Throughout this document, values are a machine-learned model's estimates of what the named functional would produce, not calculations or measurements. Some random noise has been added.

In the ML-predicted r²SCAN description of an interstitial Cr atom at the interface between NiGe and Si(110) (remark: an idealized interface), the segregation energy is about -1.88 eV.
Next is the O$_{\mathrm{i}}$–Mn$_{\mathrm{i}}$ center in zinc-blende SiGe (ordered alloy), where ML-predicted HSE puts the complex binding energy (positive = bound) for neutral defects at about 0.5 eV.
[ML-predicted r²SCAN] The relaxed work of adhesion for RuAl(110)/LaScO3(001) (orthorhombic perovskite structure) with N impurities at 1.1e15 cm⁻² between film and substrate (remark: not checked against measurements) is about 1.6 J/m².
Going by ML-predicted r²SCAN, the segregation energy (minimum dopant energy over interface sites minus its energy within the semiconductor) for Se occupying one Si site placed at the YCu2 (relaxed from COD 2310298)-on-Si(111) interface (remark: an idealized interface) should be -2.90 eV.
Within the ML-predicted HSE approximation, the pairing energy (neutral pair from neutral constituents, isolated defects minus complex) for Cu on Si's site next to S on Ge's site in zinc-blende SiGe (F-43m, an ordered alloy) takes the value 2.5 eV.
In the ML-predicted HSE description of Br on O's site next to P on Hf's site in monoclinic HfO2 (P21/c), the binding energy (positive if they attract) (between neutral defects) is 1.7 eV.
